Machine-learning estimates, not calculations

{"compound": "face-centered cubic gold(111) on top of CrSi2-type tantalum digermanide (0001)", "method": "surrogate r2SCAN+rVV10", "work of separation [J/m²]": 2.35}
{"compound": "P42/mnm IrO2(100) on I41/amd Mo2N(100)", "method": "surrogate r2SCAN+rVV10", "work of separation [J/m²]": 3.57}
{"compound": "titanium disilicide (111) [Fddd] on top of tantalum nitride (101̄0) [P6̄2m]", "method": "surrogate r2SCAN+rVV10", "work of separation [J/m²]": 3.11}
{"compound": "α-Ti₃AlC₂(0001) on top of body-centered cubic sodium(100)", "method": "surrogate r2SCAN+rVV10", "work of separation [J/m²]": 1.21}
{"compound": "hexagonal hafnium(0001) on top of orthorhombic Ru₂Si(010)", "method": "surrogate r2SCAN+rVV10", "work of separation [J/m²]": 5.15}
{"compound": "cubic barium selenide (100) on top of tetragonal calcium molybdate (101)", "method": "surrogate r2SCAN+rVV10", "work of separation [J/m²]": 0.77}
{"compound": "cubic indium phosphide (110) on top of chalcopyrite copper aluminum ditelluride (001)", "method": "surrogate r2SCAN+rVV10", "work of separation [J/m²]": 0.8}
{"compound": "CrB-type tantalum monoboride (001) on top of orthorhombic palladium tetrafluoride (010)", "method": "surrogate r2SCAN+rVV10", "remark": "this method failed a lab check: work of separation", "work of separation [J/m²]": 6.2}